Crystal & Symmetry & Method & Result \\
\hline
Co5 In1 Y4 & P4/mmm, #123 & ML-r²SCAN & width of the photon-energy range with hyperbolic dispersion 0.000 eV \\
Ag5 Sn2 U1 & Immm, #71 & ML-r²SCAN & lowest-energy plasmon 11.1 eV \\
Ba1 La2 Pt1 Sr1 & P4/mmm, #123 & ML-r²SCAN & imaginary part of the dielectric constant due to interband transitions at 2 eV 13.0 \\
Ga1 Ir3 Si4 Y2 & P-4m2, #115 & ML-r²SCAN & DOS at the Fermi level 0.452 per eV per atom \\
As4 Ir3 Pt1 Sr2 & P-4m2, #115 & ML-r²SCAN & reflectance (λ = 650 nm) 53.6 % \\
Au(001) on top of Zr-ended Zr2SnC(0001) & - & ML-r²SCAN+rVV10 & interfacial distance 2.23 angstrom \\
Ag6 Mo2 N4 O25 Se3 & P-4, #81 & ML-r²SCAN & average phonon frequency ⟨ω⟩ 418 cm⁻¹ \\
Zr7CuC6 & Pm-3m & ML-r²SCAN & rms band velocity at the Fermi level 3.82 ×10⁵ m/s \\